Neural-network predictions for known or invented materials.

AlAsSb (Sb content 75%)/InAlSb (In content 6.25%) heterojunction (substrate: In0.125Al0.875Sb(001)) by ML-HSE06+SOC (remark: this method failed a lab check) => valence-band offset (AlAs0.25Sb0.75 minus In0.0625Al0.9375Sb) -0.03 eV
gallium antimonide/In0.375Al0.1875Ga0.4375Sb heterojunction (substrate: InAs(001)) by ML-HSE06+SOC (remark: this method failed a lab check) => valence-band offset (GaSb minus In0.375Al0.1875Ga0.4375Sb) -0.05 eV
In0.625Al0.375As0.9375P0.0625/In0.25Al0.25Ga0.5As0.4375Sb0.5625 heterojunction (substrate: InP(001)) by ML-HSE06+SOC (remark: this method failed a lab check) => valence-band offset (In0.625Al0.375As0.9375P0.0625 minus In0.25Al0.25Ga0.5As0.4375Sb0.5625) -0.65 eV
AlGaSb (Al content 62.5%)/AlGaAs (Al content 37.5%) heterojunction (substrate: InP(001)) by ML-HSE06+SOC (remark: this method failed a lab check) => valence-band offset (Al0.625Ga0.375Sb minus Al0.375Ga0.625As) 0.65 eV